Machine-learning estimates, not calculations

Formula; Case; Functional; Remark; Result
ferroelectric orthorhombic hafnium oxide; vacancy–Cr complex (V_O–Cr_i); ML-predicted HSE06; shallow levels aren't counted; (3-/2-) level relative to the valence band maximum 5.69 eV
germanium-I; Ga–Mo complex (Ga_Ge–Mo_Ge); ML-HSE06; shallow levels aren't counted; (0/1+) level relative to the valence band maximum 0.6 eV
theta-alumina; S–Sc complex (S_O–Sc_Al); ML-HSE06; shallow levels aren't counted; (2+/3+) level relative to the valence band maximum 0.34 eV
sinoite (disilicon dinitride oxide); Fe–H complex (Fe_Si–H_i); ML-HSE06; shallow levels aren't counted; (0/1+) level relative to the valence band maximum 0.2 eV